Rough figures, taken from calculations and perturbed at random

Compound & Space group & Case & Theory & Remark & Result \\
\hline
4H-silicon carbide & P6$_{3}$mc, No. 186 & O–S defect pair ($\mathrm{O_{C}}$–$\mathrm{S_{C}}$) & approximate HSE06 & O_C–S_C(+4) may not be converged & binding energy of the complex for ($\mathrm{O_{C}}$-$\mathrm{S_{C}}$) (q = +4) from $\mathrm{O_{C}}$ (q = +2) + $\mathrm{S_{C}}$ (q = +2) (positive = bound) -1.87 eV \\
gallium(III) nitride & - & C–vacancy defect pair ($\mathrm{C_{N}}$–$\mathrm{V_{Ga}}$) & approximate HSE06 & C_N–v_Ga(+4) can rearrange into a lower defect; C_N–v_Ga can rearrange into a lower defect; the host may rearrange around C_N(+3) & binding energy of the complex for Fermi energy at the valence band edge (positive = bound) 5.9 eV \\
m-hafnia & - & N–N defect pair ($\mathrm{N_{O}}$–$\mathrm{N_{O}}$) & approximate HSE06 & - & (+2/+1) charge transition level above the VBM 2.64 eV \\